Surrogate-model predictions

crystal  functional  remark  W<sub>sep</sub> [J/m^2]
SrPd<sub>2</sub>(110) (Fd-3m)/CdF<sub>2</sub>(110) (Fm-3m) stack  ML-estimated r²SCAN+rVV10  this method failed a lab check: work of separation  2.26